# Properties predicted by machine learning for possibly hypothetical materials

[ML-r2SCAN+rVV10] Ba3OSn (Pm-3m), Ba_Sn–Sn_Ba double antisite, charge: 0: energy cost of swapping two nearby atoms = 6.13 eV
[ML-r2SCAN meta-GGA] AlPt2Ti (P1), (0 1 -1) facet: WF = 4.53 eV